Estimates for ideal, clean interfaces

crystal	theory	remark	ideal work of separation (W_sep) [J m⁻²]
I4/mmm ZrH2(101) on C2/m MgV2O6(001)	ML-predicted r²SCAN+rVV10	this method failed a lab check: work of separation	1.4
cubic zinc sulfide (110) covered by cesium (110)	ML-predicted r²SCAN+rVV10	this method failed a lab check: work of separation	0.5
lithium (111) covered by tungsten mononitride (0001)	ML-predicted r²SCAN+rVV10	-	4.9
potassium tetrachloropalladate(II) (100) covered by aluminum (111)	ML-predicted r²SCAN+rVV10	this method failed a lab check: work of separation	0.4
LaZn5 (0001) covered by Pt3Ge (101)	ML-predicted r²SCAN+rVV10	-	3.6
ScAuSn (100) covered by calcium sulfide (100)	ML-predicted r²SCAN+rVV10	-	0.7
LaCu2 (10-10) covered by tantalum carbide (100)	ML-predicted r²SCAN+rVV10	-	2.3
Te2SO7 (010) covered by yttrium fluoride (010)	ML-predicted r²SCAN+rVV10	-	0.2
platinum digermanide (010) covered by niobium phosphide (101)	ML-predicted r²SCAN+rVV10	-	2.3
Mo5Ge3 (101) covered by platinum (111)	ML-predicted r²SCAN+rVV10	-	4.4
tantalum (111) covered by Y5Ge3 (0001)	ML-predicted r²SCAN+rVV10	-	3.7
Pnma SrV2O6(001) on Fm-3m KF(100)	ML-predicted r²SCAN+rVV10	-	0.3